Output of a DFT surrogate for materials that may not exist.

We ran ML-r²SCAN on Ca3BeNb2N6 (512) (C2/m, monoclinic) and found that its tensile surface stress averaged over directions is 1.31 N/m.
We ran ML-r²SCAN on the (112) surface of Sr2TlOsO6 (I4/m) and found that its tensile surface stress averaged over directions is 0.26 N/m.
We ran ML-r²SCAN on Ca2MnO3Cl (001) (P4/nmm, tetragonal) and found that its tensile surface stress averaged over directions is 1.02 N/m.
We ran ML-r²SCAN on CaFeOS (010) (Cmc2_1, orthorhombic) and found that its tensile surface stress averaged over directions is 0.15 N/m.
We ran ML-r²SCAN on CuEuPdO3 (201) (C2/m, monoclinic) and found that its tensile surface stress averaged over directions is 0.94 N/m.
We ran ML-r²SCAN on the (101) surface of Ca3GaO5 (I4/mcm) and found that its tensile surface stress averaged over directions is -0.14 N/m.
When La2CoTiO6 (10-11) (R-3, rhombohedral) is calculated with ML-r2SCAN+U, the tensile surface stress averaged over directions is -0.65 N/m.
When LaCuO2 (0001) (R-3m, rhombohedral) is calculated with ML-r²SCAN, the tensile surface stress averaged over directions is 0.34 N/m.
When TaPt2Cu2 (100) (C2/m, monoclinic) is calculated with ML-r²SCAN, the tensile surface stress averaged over directions is 2.14 N/m.
When the (100) surface of SIn2Te2 (P21/m) is calculated with ML-r2SCAN+rVV10, the tensile surface stress averaged over directions is 0.10 N/m.
When Y4Ge3 (112) (I4/mmm, tetragonal) is calculated with ML-r²SCAN, the tensile surface stress averaged over directions is 0.94 N/m.
We ran ML-r²SCAN on GaGePo (10-11) (R-3m, rhombohedral) and found that its tensile surface stress averaged over directions is 0.33 N/m.